Estimates for ideal, clean interfaces

We ran ML-predicted r2SCAN+rVV10 on Cu(111) on CaSnO3(001) (orthorhombic perovskite structure) (remark: this method failed a lab check: a work of adhesion's change between two substrates) and found that its work of separation is 1.4 J/m².
We ran ML-predicted r2SCAN+rVV10 on bcc V(100)/tetragonal Ni2B(110) and found that its work of separation is 4.9 J/m².